# Approximate values from a learned model for real and hypothetical materials (not simulated directly)

Calculations on hexagonal Rb7AsTe2 in #194 with ML-r2SCAN+rVV10 yield a cohesive energy of 2.20 eV/atom. Calculations on triclinic SnAl6Tl4O13 in #2 with ML-r²SCAN yield a cohesive energy of 5.42 eV/atom.